Machine-learning estimates, not calculations

Q: What does surrogate HSE06 give for Au on interstitial sites [+1] in germanium?
A: The activation energy for migration is 0.18 eV.